Estimates from a network trained on simulations for materials that may not exist:

| Crystal | Space group | Theory | Remark | Result |
|---|---|---|---|---|
| amorphous (HfO₂)₀.₈₅₆(TiO₂)₀.₁₁₃(Ta₂O₅)₀.₀₃₁ | - | ML-r2SCAN | a learned potential made the glass | static dielectric constant 20.0 |
| CrB (010) (Cmcm)/WC (10-11) (P-6m2) interface | - | ML-r2SCAN+rVV10 | this method failed a lab check | work of separation 5.88 J/m² |
| K2ZnTe2 | I-42d | ML-r2SCAN+rVV10 | - | bulk modulus 22.3 GPa |
| interface between Al₀.₇Ta₀.₃O₁.₅₄N₀.₁₇ and InGaSb₂ | - | ML-r2SCAN with hybrid band edges | a learned potential made the glass; this method failed a lab check | electron barrier 2.58 eV |